Machine-learning estimates for real and hypothetical materials.

ordered Ta0.75Nb0.25S2 in R-3m / ML-r2SCAN+rVV10 / plasma frequency 3.81 eV
CaZn4Rh2 in P42/mnm / ML-r²SCAN / plasma frequency 4.85 eV
HfCu2La3 in R-3m / ML-r²SCAN / plasma frequency 3.45 eV
ordered YMn3Ga6Si0.5Ge1.5Pt8 in P-4m2 / ML-r²SCAN / plasma frequency 3.09 eV